Q: What does an ML model of a dielectric-dependent hybrid with spin–orbit coupling give for BaZrO3/KTa0.75Sb0.25O3 on LaSc0.25In0.75O3(001) (remark: this method failed a lab check)?
A: The conduction band offset E$_{c}$(KTa$_{0.75}$Sb$_{0.25}$O$_{3}$) − E$_{c}$(BaZrO$_{3}$) is -1.42 eV.

Q: What does an ML model of a dielectric-dependent hybrid with spin–orbit coupling give for PbZrO$_{3}$/AgNbO$_{3}$, pseudomorphic on NaNbO$_{3}$(001) (remark: this method failed a lab check)?
A: The conduction band offset E$_{c}$(AgNbO$_{3}$) − E$_{c}$(PbZrO$_{3}$) is -1.05 eV.

Q: What does an ML model of a dielectric-dependent hybrid with spin–orbit coupling give for BaZr$_{0.5}$Ti$_{0.5}$O$_{3}$/YIn$_{0.5}$Lu$_{0.5}$O$_{3}$, pseudomorphic on K$_{0.5}$Na$_{0.5}$NbO$_{3}$(001) (remark: this method failed a lab check)?
A: The conduction band offset E$_{c}$(YIn$_{0.5}$Lu$_{0.5}$O$_{3}$) − E$_{c}$(BaZr$_{0.5}$Ti$_{0.5}$O$_{3}$) is 2.10 eV.

Task: estimate the ML model of a dielectric-dependent hybrid with spin–orbit coupling result for KNbO3/PbTiO3 on YInO3(001) (remark: this method failed a lab check).
Answer: conduction band offset E$_{c}$(PbTiO$_{3}$) − E$_{c}$(KNbO$_{3}$) 0.42 eV

Task: estimate the ML model of a dielectric-dependent hybrid with spin–orbit coupling result for LaAl$_{0.25}$Y$_{0.75}$O$_{3}$/KTaO$_{3}$, pseudomorphic on PbHf$_{0.75}$Ti$_{0.25}$O$_{3}$(001) (remark: this method failed a lab check).
Answer: conduction band offset E$_{c}$(KTaO$_{3}$) − E$_{c}$(LaAl$_{0.25}$Y$_{0.75}$O$_{3}$) -3.00 eV

Q: What does an ML model of a dielectric-dependent hybrid with spin–orbit coupling give for SrTiO3/SrSnO3 on SrSn0.25Ti0.75O3(001) (remark: this method failed a lab check)?
A: The conduction band offset E$_{c}$(SrSnO$_{3}$) − E$_{c}$(SrTiO$_{3}$) is 0.17 eV.

Task: estimate the ML model of a dielectric-dependent hybrid with spin–orbit coupling result for β-(Al$_{0.25}$Ga$_{0.75}$)$_{2}$O$_{3}$/β-(Al$_{0.75}$In$_{0.25}$)$_{2}$O$_{3}$, pseudomorphic on β-Al$_{1.25}$In$_{0.25}$Ga$_{0.5}$O$_{3}$(010) (remark: this method failed a lab check).
Answer: conduction band offset E$_{c}$(β-Al$_{1.5}$In$_{0.5}$O$_{3}$) − E$_{c}$(β-Al$_{0.5}$Ga$_{1.5}$O$_{3}$) 0.28 eV

Q: What does an ML model of a dielectric-dependent hybrid with spin–orbit coupling give for LaGaO$_{3}$/Ca$_{0.5}$Pb$_{0.5}$SnO$_{3}$, pseudomorphic on KTaO$_{3}$(001) (remark: this method failed a lab check)?
A: The conduction band offset E$_{c}$(Ca$_{0.5}$Pb$_{0.5}$SnO$_{3}$) − E$_{c}$(LaGaO$_{3}$) is -1.38 eV.